Machine-learning estimates, not calculations

{"formula": "cubic holmium monotelluride (100) deposited on L12 VIr3(100)", "xc": "ML-estimated r2SCAN+rVV10", "work of separation [J/m²]": 3}
{"formula": "Zr(0001) on ZnO(10−10) (wurtzite structure)", "xc": "ML-estimated r2SCAN+rVV10", "remark": "this method failed a lab check: a work of adhesion's change between two substrates", "work of separation [J/m²]": 2.8}
{"formula": "tetragonal V8N(110) deposited on cubic FeCo(110)", "xc": "ML-estimated r2SCAN+rVV10", "work of separation [J/m²]": 5.1}
{"formula": "Fm-3m YSb(100) on P3121 IrGe4(10-11)", "xc": "ML-estimated r2SCAN+rVV10", "work of separation [J/m²]": 1.4}
{"formula": "hexagonal Ta2AlC(0001) deposited on orthorhombic lanthanum gallate (100)", "xc": "ML-estimated r2SCAN+rVV10", "remark": "this method failed a lab check: work of separation", "work of separation [J/m²]": 3}
{"formula": "rhombohedral silver indium oxide (01-12) deposited on half-Heusler YNiSb(110)", "xc": "ML-estimated r2SCAN+rVV10", "work of separation [J/m²]": 1.5}
{"formula": "orthorhombic iron carbide (110) deposited on tetragonal praseodymium oxytelluride (101)", "xc": "ML-estimated r2SCAN+rVV10", "remark": "this method failed a lab check: work of separation", "work of separation [J/m²]": 1.4}
{"formula": "cubic rhodium silicide (100) deposited on tetragonal thulium oxyiodide (001)", "xc": "ML-estimated r2SCAN+rVV10", "remark": "this method failed a lab check: work of separation", "work of separation [J/m²]": 0.4}
{"formula": "rhombohedral HgIn(11-20) deposited on cubic MgPd(110)", "xc": "ML-estimated r2SCAN+rVV10", "work of separation [J/m²]": 1.8}
{"formula": "cubic niobium monoxide (100) deposited on tetragonal tantalum phosphide (101)", "xc": "ML-estimated r2SCAN+rVV10", "work of separation [J/m²]": 3.7}
{"formula": "Fm-3m TbAs(100) on P6/mmm ScB2(0001)", "xc": "ML-estimated r2SCAN+rVV10", "work of separation [J/m²]": 2.3}
{"formula": "body-centered tetragonal indium(101) deposited on cubic titanium carbide (100)", "xc": "ML-estimated r2SCAN+rVV10", "work of separation [J/m²]": 1.5}
{"formula": "TiO2-ended barium titanate (001) with a nickel(111) overlayer", "xc": "ML-estimated r2SCAN+rVV10", "remark": "this method failed a lab check: a work of adhesion's change between two substrates", "work of separation [J/m²]": 1.8}
{"formula": "hexagonal hafnium diboride (10-11) deposited on rock-salt holmium arsenide (100)", "xc": "ML-estimated r2SCAN+rVV10", "work of separation [J/m²]": 1.8}
{"formula": "cubic LaMg2(110) deposited on cubic cesium hexachloroplumbate(IV) (110)", "xc": "ML-estimated r2SCAN+rVV10", "remark": "this method failed a lab check: work of separation", "work of separation [J/m²]": 2.6}
{"formula": "B2 HoRh(110) deposited on fcc palladium(111)", "xc": "ML-estimated r2SCAN+rVV10", "work of separation [J/m²]": 3.8}